These calculated values have been blurred a little, so none is exact

{"compound": "3C-silicon carbide", "system": "P(Si)-V(C) associate", "method": "approximate HSE06 hybrid DFT", "(+/0) charge transition level below the CBM [eV]": 0.93}
{"compound": "baddeleyite-type hafnium oxide", "system": "Sc(Hf)-Sc(Hf) associate", "method": "approximate HSE06 hybrid DFT", "remark": "the host may rearrange around Sc_Hf–Sc_Hf(+1); the host may rearrange around Sc_Hf(+1)", "binding energy for (Sc(Hf)–Sc(Hf))⁺ formed from Sc(Hf)⁰ + Sc(Hf)⁺ (positive means attraction) [eV]": 1.53}